These calculated values have been blurred a little, so none is exact.

The binding energy (energy released on pairing) for v_Al^{0} + v_As^{2+} → (v_Al-v_As)^{2+} that approximate DFT (r2SCAN) assigns to an Al vacancy defect neighboring an As vacancy defect in cubic aluminum arsenide (remark: v_Al can rearrange into a lower defect) is about 2.2 eV.
The approximate DFT (r2SCAN) data give the binding energy (energy released on pairing) for v_S^{-} + H_i^{0} → (v_S-H_i)^{-} for a S vacancy defect neighboring H at an interstitial site in tungstenite (tungsten disulfide) (P63/mmc) as about 2.38 eV.
Here the binding energy (energy released on pairing) for O_i^{0} + O_i^{0} → (O_i-O_i)^{0} for O at an interstitial site neighboring O at an interstitial site in 4H-silicon carbide (P63mc) is given by approximate DFT (r2SCAN) as 1.13 eV.
Next is an Al-for-Ti substitution neighboring H at an interstitial site in anatase (titanium dioxide), where approximate DFT (r2SCAN) puts the binding energy (energy released on pairing) for Al_Ti^{0} + H_i^{+} → (Al_Ti-H_i)^{+} at 0.2 eV.
For substitutional N neighboring substitutional P in diamond (carbon), the approximate DFT (r2SCAN) binding energy (energy released on pairing) for N_C^{0} + P_C^{+} → (N_C-P_C)^{+} is about 0.2 eV.
As for a S-for-O substitution neighboring Li at an interstitial site in beta-gallium oxide, the binding energy (energy released on pairing) for Fermi energy at mid-gap with approximate hybrid DFT (HSE06) comes out at about -0.4 eV.
The approximate hybrid DFT (HSE06) data give the binding energy (energy released on pairing) for Fe_Ga^{0} + Si_Ga^{+} → (Fe_Ga-Si_Ga)^{+} for Fe on Ga's site next to Si on Ga's site in β-Ga2O3 (C2/m) as about -0.21 eV.
For the binding energy (energy released on pairing) for Fermi energy at the valence band edge of Sn on In's site next to W on In's site in InGaZnO4 (P2/m, an ordered alloy) (remark: Sn_In–W_In(+4) may not be converged; W_In(+3) may not be converged), approximate hybrid DFT (HSE06) yields about -1.1 eV.
Applied to an O vacancy defect neighboring an O vacancy defect in zircon-type ZrSiO4, approximate PBE0 gives the binding energy (energy released on pairing) for v_O^{-} + v_O^{-} → (v_O-v_O)^{2-} as about 0.41 eV.
